Predictions of a model fitted to DFT for known or invented materials.

Within ML-r²SCAN, a neutral N vacancy in ZnTiN2 [P4/nmm] (N-rich) is found to have an E<sub>f</sub> of 1.9 eV. the Ga<sub>12</sub>As<sub>7</sub>Te<sub>2</sub> (110) surface [C2/m, #12] was studied in ML-r²SCAN, where its γ<sub>surf</sub> equals 0.5 J/m^2. Within ML-r²SCAN+rVV10, the In<sub>4</sub>HfSe<sub>2</sub>S<sub>6</sub> (01-18) surface [R3m, #160] is found to have a γ<sub>surf</sub> of 0.5 J/m^2. Within ML-r²SCAN+rVV10, the Sr<sub>2</sub>Ga<sub>3</sub>Ge (311) surface [Pmm2, #25] is found to have a γ<sub>surf</sub> of 0.9 J/m^2. Within ML-r²SCAN, Zr<sub>2</sub>TiPt<sub>4</sub>Sb<sub>4</sub> [I-42m, #121] is found to have a high-frequency dielectric constant of 17. Within ML-HSE, the Mg<sub>3</sub>ZnO<sub>4</sub> (112) surface [Pmmm, #47] (from the bulk band edges) is found to have an ionisation energy of 5.9 eV. Within ML-r²SCAN+rVV10, Cu<sub>2</sub>Cs<sub>2</sub>SnO<sub>5</sub> [C2/c, #15] is found to have an estimated band-gap energy of 1.2 eV. The (001) surface of Ta2Fe [I4/mcm] was studied in ML-r²SCAN, where its electron work function equals 4.4 eV.